Estimated by a model fitted to DFT

Task: estimate the ML-estimated HSE06 result for the Zn-Pt pair (Zn_Ge–Pt_Ge) in α-Ge.
Answer: binding energy (positive if they attract) (between neutral defects) 1.11 eV